Neural-network predictions (not simulated directly)

[ML-HSE06 + spin-orbit coupling] CdTe/In0.4375Al0.375Ga0.1875Sb, strained to CdTe (001) (remark: this method failed a lab check): Ec(second layer) - Ec(first layer) = -0.08 eV
[ML-r2SCAN+rVV10] WSi2N4 monolayer/Mo (111) interface: unrelaxed separation energy per unit area = 0.47 J/m²
[ML-r2SCAN] Dy3GaS6 [Cmc21]: bulk modulus = 72 GPa
[ML-r2SCAN] La5Au2Ge [Pbam], neutral V_Au defect, in the gold-rich limit: formation energy E_f = 2.41 eV
[ML-r2SCAN+rVV10 on a learned potential's paths] InZr2S4 [P2/m], vacancy-mediated S self-diffusion, path: the easiest: barrier height for migration = 1.19 eV
[ML-r2SCAN with HSE06 band edges] La3Tl6IO10 [P2_1/c], Tl_i defect (remark: further charges may be stable): transition level ε(1+/0) measured from the VBM = 1.87 eV
[ML-r2SCAN] amorphous Mg61Al30Si9 oxide (remark: a learned potential made the glass): ΔEf = -2.93 eV/atom
[ML-r2SCAN] Co4Au9 [I-43m], (100) slab: surface energy = 1.11 J/m²
[ML-r2SCAN] Ba3Au2Zn [Pnma]: bulk modulus = 25.3 GPa
[ML-HSE06] BaSc2V2CdPbO11 [P21/c]: estimated band gap Eg = 4.40 eV
[ML-r2SCAN+rVV10] PdHfF8 [C2/c]: estimated band gap Eg = 1.51 eV
[ML-r2SCAN] TmHf3B8 [P6/mmm], (11-24) surface: work function = 3.85 eV
[an ML model of a learned potential] amorphous Al37Sr32Si31 oxide: density ρ = 3.26 g/cm3
[ML-r2SCAN+D3] a-Ge36As8Te56 (remark: a learned potential made the glass): ΔEf = 0.07 eV/atom
[ML-r2SCAN] crystalline Au3Ti electrode on ZrO2, interfacial oxygen 2 nm⁻² (remark: a learned potential made the glass; this method failed a lab check): Φm,eff = 4.37 eV
[ML-r2SCAN+rVV10] 2L-VAgP2Se6 (remark: this method failed a lab check): separation work = 0.263 J/m²
[ML-r2SCAN with HSE06's shift] a-Si38As5Te57 (remark: a learned potential made the glass; this method failed a lab check): estimated Tauc gap = 1.18 eV
[ML-r2SCAN] Y2Ga3Si [R-3m], (01-15) surface: work function = 3.76 eV
[ML-r2SCAN] SrNiGe [P2_13]: shear modulus = 26.9 GPa
[ML-r2SCAN] LiY(SeO4)2 [P1], temperature: 300 K: lattice thermal conductivity without isotope scattering = 1.68 W/m·K
[ML-r2SCAN with HSE06 band edges] Ti3Cu4/ZnTe (110) interface (remark: this method failed a lab check): Schottky barrier to the conduction band = 0.82 eV
[ML-r2SCAN+rVV10] Nb-terminated NbB2 (0001) with a Mg (0001) overlayer (remark: this method failed a lab check): work of interfacial separation per unit area = 2.87 J/m²
[ML-r2SCAN with HSE06 band edges] Ca2CoTaO6 [Fm-3m], V_Co defect, at the defect's most favorable μ limit (remark: further charges may be stable): formation energy for EF in the middle of the band gap = 3.49 eV
[ML-r2SCAN] largely disordered BeTa electrode on Al2O3 (remark: a learned potential made the glass): unrelaxed interfacial separation energy per unit area = 3.56 J/m²
[ML-r2SCAN with HSE06 band edges] BeZnGe2As4 [I-4], Cu_Zn defect, at the defect's most favorable μ limit (remark: further charges may be stable): formation energy for EF in the middle of the band gap = 0.01 eV
[ML-r2SCAN+rVV10] K2Zr8CdPt4 [P1], (110) slab: work function = 2.83 eV
[ML-r2SCAN] Sc2InSe [P4/nmm], neutral V_In defect, in the indium-rich limit: formation energy E_f = 1.64 eV
[ML-r2SCAN+rVV10] WSSe monolayer (Se side down)/Hf (0001) interface: unrelaxed separation energy per unit area = 1.66 J/m²
[an ML model of a dielectric-dependent hybrid + spin-orbit coupling] KTaO3/NaTaO3, strained to Ca0.5Pb0.5Zr0.5Ge0.5O3 (001) (remark: this method failed a lab check): Ec(second layer) - Ec(first layer) = 0.36 eV
[an ML model of a learned potential] amorphous 45SiO2·19.4Sc2O3·19.4La2O3·16.3Y2O3: density ρ = 4.52 g/cm3
[ML-r2SCAN+rVV10] MgBr2 (0001)/IrF3 (0001) interface (remark: this method failed a lab check): interface separation energy = 0.49 J/m²
[ML-r2SCAN+rVV10] Si (100)/Sr2Ru3O10 (110) interface (remark: this method failed a lab check): interface separation energy = 4.01 J/m²